Surrogate-model predictions

Within estimated r2SCAN+rVV10, Pm-3m TbMg(110) on P-3m1 SrMg2N2(0001) (remark: this method failed a lab check: work of separation) is found to have a work per unit area to separate the interface into two free surfaces of 1.2 J/m2.
NbRh3(111) (Pm-3m)/NbAu2(10-10) (P6/mmm) was studied in estimated r2SCAN+rVV10, where its work per unit area to separate the interface into two free surfaces equals 5.2 J/m2.
Within estimated r2SCAN+rVV10, YSi2(10-10) (P6/mmm)/CaSnO3(10-14) (R-3) (remark: this method failed a lab check: work of separation) is found to have a work per unit area to separate the interface into two free surfaces of 1.4 J/m2.
Im-3m Li(110) on P63/mmc BaNiO3(10-10) was studied in estimated r2SCAN+rVV10 (remark: this method failed a lab check: work of separation), where its work per unit area to separate the interface into two free surfaces equals 2.5 J/m2.
La2BiO2(101) (I4/mmm)/ScN(100) (Fm-3m) was studied in estimated r2SCAN+rVV10 (remark: this method failed a lab check: work of separation), where its work per unit area to separate the interface into two free surfaces equals 0.9 J/m2.
Within estimated r2SCAN+rVV10, TiO2(110) (P42/mnm)/MgSe2(110) (Pa-3) is found to have a work per unit area to separate the interface into two free surfaces of 1.2 J/m2.
MgB2(10-11) (P6/mmm)/GaSb(111)A (F-43m) was studied in estimated r2SCAN+rVV10 (remark: this method failed a lab check: work of separation), where its work per unit area to separate the interface into two free surfaces equals 1.3 J/m2.
P-4m2 AlInP2(112) [zincblende (110)] on Fm-3m SrTe(100) was studied in estimated r2SCAN+rVV10, where its work per unit area to separate the interface into two free surfaces equals 0.4 J/m2.
Within estimated r2SCAN+rVV10, Pt(110) (Fm-3m)/Cr5B3(101) (I4/mcm) is found to have a work per unit area to separate the interface into two free surfaces of 5.3 J/m2.
Within estimated r2SCAN+rVV10, Pb(111) on ZrN(110) (rock salt structure) (remark: this method has passed no lab check, and failed one on pairs that react) is found to have a reversible work per unit area to separate the interface into two free surfaces of 1.8 J/m2.
Ni3Se2(10-11) (R32)/Ca2Sn(001) (Pnma) was studied in estimated r2SCAN+rVV10 (remark: this method failed a lab check: work of separation), where its work per unit area to separate the interface into two free surfaces equals 1.4 J/m2.
Within estimated r2SCAN+rVV10, Fd-3m ZrMo2(111) on P63/mmc Ru(0001) is found to have a work per unit area to separate the interface into two free surfaces of 5.8 J/m2.
Fd-3m ZrW2(110) on Ia-3 Y2O3(110) was studied in estimated r2SCAN+rVV10 (remark: this method failed a lab check: work of separation), where its work per unit area to separate the interface into two free surfaces equals 2.5 J/m2.
Within estimated r2SCAN+rVV10, InSe(0001) (R3m)/Ca3GeO(110) (Imma) is found to have a work per unit area to separate the interface into two free surfaces of 0.7 J/m2.
Within estimated r2SCAN+rVV10, Ti(0001) (P63/mmc)/AlGaN2(010) (Pmc21) [wurtzite (10-10)] (remark: this method failed a lab check: work of separation) is found to have a work per unit area to separate the interface into two free surfaces of 3.4 J/m2.
Within estimated r2SCAN+rVV10, Fm-3m BaTe(100) on I-4 ZnAl2Se4(001) is found to have a work per unit area to separate the interface into two free surfaces of 0.7 J/m2.
MgPd(100) (Pm-3m)/Cu(110) (Fm-3m) was studied in estimated r2SCAN+rVV10, where its work per unit area to separate the interface into two free surfaces equals 3 J/m2.
Ni2In3(01-11) (P-3m1)/V3Si(100) (Pm-3n) was studied in estimated r2SCAN+rVV10, where its work per unit area to separate the interface into two free surfaces equals 2.9 J/m2.
RbYS2(11-20) (R-3m)/Ca4As2O(101) (I4/mmm) was studied in estimated r2SCAN+rVV10, where its work per unit area to separate the interface into two free surfaces equals 0.8 J/m2.
Within estimated r2SCAN+rVV10, Ti5Si3(0001) (P63/mcm)/PdHg(110) (P4/mmm) is found to have a work per unit area to separate the interface into two free surfaces of 3 J/m2.
Within estimated r2SCAN+rVV10, NdTe(100) (Fm-3m)/SrF2(110) (Fm-3m) (remark: this method failed a lab check: work of separation) is found to have a work per unit area to separate the interface into two free surfaces of 0.4 J/m2.
Hf(0001) (P63/mmc)/Co2FeAl(110) (Fm-3m) was studied in estimated r2SCAN+rVV10, where its work per unit area to separate the interface into two free surfaces equals 4.4 J/m2.
ZnS(111)A (F-43m)/SnSe2(0001) (P-3m1) was studied in estimated r2SCAN+rVV10, where its work per unit area to separate the interface into two free surfaces equals 0.3 J/m2.
Cmcm HfSi2(001) on Im-3m Ir3Ge7(110) was studied in estimated r2SCAN+rVV10, where its work per unit area to separate the interface into two free surfaces equals 2.6 J/m2.